Output of a DFT surrogate for materials that may not exist (not calculations)

bilayer PbAs2Se4 by ML-r2SCAN+rVV10 (remark: this method failed a lab check) => ideal work of separation 0.32 J/m²
bilayer MnSe$_{2}$Te$_{4}$ by ML-r2SCAN+rVV10 (remark: this method failed a lab check) => ideal work of separation 0.36 J/m²
bilayer MoAg$_{2}$Se$_{4}$ by ML-r2SCAN+rVV10 (remark: this method failed a lab check) => ideal work of separation 0.29 J/m²
bilayer TcCl$_{3}$ by ML-r2SCAN+rVV10 (remark: this method failed a lab check) => ideal work of separation 0.23 J/m²
bilayer CoNiS$_{4}$ by ML-r2SCAN+rVV10 (remark: this method failed a lab check) => ideal work of separation 0.79 J/m²
bilayer Zr2Te3O10 by ML-r2SCAN+rVV10 (remark: this method failed a lab check) => ideal work of separation 0.47 J/m²
bilayer Cu$_{3}$Te$_{2}$O$_{6}$Br$_{2}$ by ML-r2SCAN+rVV10 (remark: this method failed a lab check) => ideal work of separation 0.27 J/m²
bilayer LuHCl by ML-r2SCAN+rVV10 (remark: this method failed a lab check) => ideal work of separation 0.24 J/m²